Estimates for ideal, clean interfaces

Pd$_{5}$B$_{2}$ (201) (C2/c)/Li$_{2}$PdO$_{2}$ (011) (Immm) | surrogate r²SCAN+rVV10 (remark: this method failed a lab check: work of separation) | work of interfacial separation 1.29 J/m2
AuSn$_{4}$ (001) (Ccce)/AlB$_{2}$ (10-11) (P6/mmm) | surrogate r²SCAN+rVV10 | work of interfacial separation 1.1 J/m2
P63/mmc NiSb(10-11) on P63/mmc Tb(0001) | surrogate r²SCAN+rVV10 | work of interfacial separation 3.46 J/m2
HfO$_{2}$ (001) (P4$_{2}$/nmc)/ZrO$_{2}$ (110) (Pca2$_{1}$) | surrogate r²SCAN+rVV10 | work of interfacial separation 2.27 J/m2
R-3c GaBO3(10-14) on I-4 BAsO4(100) | surrogate r²SCAN+rVV10 | work of interfacial separation 0.5 J/m2
Im-3m Nb(100) on P6222 TaGe2(10-10) | surrogate r²SCAN+rVV10 | work of interfacial separation 4.05 J/m2
Zr (0001) (P6$_{3}$/mmc)/AlGaAs$_{2}$ (100) (P-4m2) [zincblende (110)] | surrogate r²SCAN+rVV10 (remark: this method failed a lab check: work of separation) | work of interfacial separation 2.65 J/m2
NbB$_{2}$ (10-11) (P6/mmm)/AlSb (111)B (F-43m) | surrogate r²SCAN+rVV10 (remark: this method failed a lab check: work of separation) | work of interfacial separation 1.25 J/m2
Ti$_{3}$Al (10-10) (P6$_{3}$/mmc)/CoGe (001) (C2/m) | surrogate r²SCAN+rVV10 | work of interfacial separation 4.47 J/m2
HfSi (001) (Pnma)/Ru (10-10) (P6$_{3}$/mmc) | surrogate r²SCAN+rVV10 | work of interfacial separation 4.17 J/m2
Fm-3m ThSe(100) on I-43d Th3P4(110) | surrogate r²SCAN+rVV10 (remark: this method failed a lab check: work of separation) | work of interfacial separation 1.45 J/m2
Ti$_{2}$C (100) (Fd-3m)/ThRh$_{3}$ (110) (Pm-3m) | surrogate r²SCAN+rVV10 | work of interfacial separation 4.78 J/m2
Zn (0001) (P6$_{3}$/mmc)/YAlO$_{3}$ (110) (Pnma) | surrogate r²SCAN+rVV10 (remark: this method failed a lab check: work of separation) | work of interfacial separation 0.83 J/m2
YbIn (110) (Pm-3m)/BaZnOS (110) (Cmcm) | surrogate r²SCAN+rVV10 (remark: this method failed a lab check: work of separation) | work of interfacial separation 1.7 J/m2
LaH$_{2}$ (111) (Fm-3m)/Ti$_{9}$Se$_{2}$ (100) (Pbam) | surrogate r²SCAN+rVV10 | work of interfacial separation 1.91 J/m2
ZnSnF$_{6}$ (01-12) (R-3)/ZnSiO$_{3}$ (110) (C2/c) | surrogate r²SCAN+rVV10 | work of interfacial separation 0.71 J/m2
LaMg$_{3}$ (111) (Fm-3m)/Li$_{2}$Te (111) (Fm-3m) | surrogate r²SCAN+rVV10 (remark: this method failed a lab check: work of separation) | work of interfacial separation 0.74 J/m2
R-3m SrCN2(01-12) on P21/c LaTaO4(001) | surrogate r²SCAN+rVV10 | work of interfacial separation 1.42 J/m2
WC (11-20) (P-6m2)/YPd$_{3}$ (100) (Pm-3m) | surrogate r²SCAN+rVV10 | work of interfacial separation 3.7 J/m2
P4/mmm TiAl(001) on I-4 Cu2ZnSnS4(001) | surrogate r²SCAN+rVV10 (remark: this method failed a lab check: work of separation) | work of interfacial separation 3.97 J/m2
Fm-3m Au(110) on P-31c Ti3O(10-11) | surrogate r²SCAN+rVV10 | work of interfacial separation 4.07 J/m2
La(111) on HfSi2(111) (C49 structure) | surrogate r²SCAN+rVV10 (remark: this method has passed no lab check, and failed one on pairs that react) | work of separation (WoS) 2.94 J/m2
CuTe (001) (Pmmn)/CoSi (111) (P2$_{1}$3) | surrogate r²SCAN+rVV10 | work of interfacial separation 1.39 J/m2
YSe (100) (Fm-3m)/NbFeSb (110) (F-43m) | surrogate r²SCAN+rVV10 (remark: this method failed a lab check: work of separation) | work of interfacial separation 1.85 J/m2